Machine-learning estimates, not calculations

| Crystal | Functional | Remark | Work of separation [J/m^2] |
|---|---|---|---|
| HfS2(0001) [P-3m1] with a LuPd(111) [Pm-3m] overlayer | ML-predicted r2SCAN+rVV10 | this method failed a lab check: work of separation | 1.49 |
| ZnO(10-10) [P63mc] with an Os(0001) [P63/mmc] overlayer | ML-predicted r2SCAN+rVV10 | this method failed a lab check: work of separation | 1.92 |
| K2S(110) [Fm-3m] with a ScSi(010) [Cmcm] overlayer | ML-predicted r2SCAN+rVV10 | this method failed a lab check: work of separation | 0.63 |
| YAlO3(110) [Pnma] with a MnPS3(001) [C2/m] overlayer | ML-predicted r2SCAN+rVV10 | - | 0.37 |
| Fd-3m HfMo2(111) on Imm2 Cu2GeTe3(121) | ML-predicted r2SCAN+rVV10 | - | 3.73 |
| NdS(100) [Fm-3m] with a Sn(100) [I41/amd] overlayer | ML-predicted r2SCAN+rVV10 | - | 1.19 |
| MoS2(0001) [P63/mmc] with a B6As(0001) [R-3m] overlayer | ML-predicted r2SCAN+rVV10 | - | 1.41 |
| CaF2(110) [Fm-3m] with a NiB(111) [Cmcm] overlayer | ML-predicted r2SCAN+rVV10 | this method failed a lab check: work of separation | 0.49 |
| SiO2(001) [P41212] with a MoP2(010) [Cmc21] overlayer | ML-predicted r2SCAN+rVV10 | this method failed a lab check: work of separation | 1.84 |
| LaCd(111) [Pm-3m] with a WN(10-10) [P-6m2] overlayer | ML-predicted r2SCAN+rVV10 | - | 2.15 |
| CaTi2O4(001) [Cmcm] with a Mo(100) [Im-3m] overlayer | ML-predicted r2SCAN+rVV10 | - | 2.71 |
| CrGeTe3(0001) [R-3] with a Zr3Al3C5(0001) [P63/mmc] overlayer | ML-predicted r2SCAN+rVV10 | this method failed a lab check: work of separation | 1.41 |
| NiB(010) [Cmcm] with a ScPd3(100) [Pm-3m] overlayer | ML-predicted r2SCAN+rVV10 | - | 3.33 |
| PrB6(111) [Pm-3m] with a ZrNi3(0001) [P63/mmc] overlayer | ML-predicted r2SCAN+rVV10 | - | 2.79 |
| I4/mcm Ir3Si(001) on P63/mmc Ta3AlC2(0001) | ML-predicted r2SCAN+rVV10 | - | 6.77 |
| Ir2P(111) [Fm-3m] with a ZrTe2(0001) [P-3m1] overlayer | ML-predicted r2SCAN+rVV10 | - | 1.53 |
| Pt(001) on NiSi(210) (MnP structure) | ML-predicted r2SCAN+rVV10 | this method has passed no lab check, and failed one on pairs that react | 4.2 |
| CdSe(100) [F-43m] with a LiI(110) [Fm-3m] overlayer | ML-predicted r2SCAN+rVV10 | - | 0.33 |
| Bi2Al4O9(010) [Pbam] with a RbCaF3(110) [Pm-3m] overlayer | ML-predicted r2SCAN+rVV10 | - | 0.29 |
| Fm-3m Pd(111) on Pm-3n V3Si(110) | ML-predicted r2SCAN+rVV10 | - | 5.12 |
| Pm-3m TmMg(110) on Cmcm HfSi2(001) | ML-predicted r2SCAN+rVV10 | - | 2.72 |
| InSbS3(001) [Pnma] with a ZrRh3(111) [Pm-3m] overlayer | ML-predicted r2SCAN+rVV10 | this method failed a lab check: work of separation | 2.15 |
| TiN(001) on Zr-ended Zr2SnC(0001) (211 MAX structure) | ML-predicted r2SCAN+rVV10 | this method has passed no lab check, and failed one on pairs that react | 3.08 |
| LiNbO2(0001) [P63/mmc] with a LaB6(111) [Pm-3m] overlayer | ML-predicted r2SCAN+rVV10 | this method failed a lab check: work of separation | 0.97 |
| Fd-3m Ag2MoO4(110) on P21/m ZrS3(001) | ML-predicted r2SCAN+rVV10 | - | 0.49 |
| Ta2B(001) [I4/mcm] with a Co2MnGa(110) [Fm-3m] overlayer | ML-predicted r2SCAN+rVV10 | - | 4.75 |
| In(001) [I4/mmm] with an YCu5(0001) [P6/mmm] overlayer | ML-predicted r2SCAN+rVV10 | - | 2.27 |
| TiSb2(110) [I4/mcm] with a PtGe(001) [Pnma] overlayer | ML-predicted r2SCAN+rVV10 | - | 1.9 |
| Pm-3m TmTl(111) on Pa-3 PdSb2(111) | ML-predicted r2SCAN+rVV10 | - | 2.74 |
| YPo(100) [Fm-3m] with a RuO2(100) [P42/mnm] overlayer | ML-predicted r2SCAN+rVV10 | - | 3.01 |
| InGaN2(100) [Pmc21] [wurtzite (11-20)] with a SiGe(110) [F-43m] overlayer | ML-predicted r2SCAN+rVV10 | - | 2.1 |
| Nb3B4(001) [Immm] with a Ti5Te4(110) [I4/m] overlayer | ML-predicted r2SCAN+rVV10 | - | 2.11 |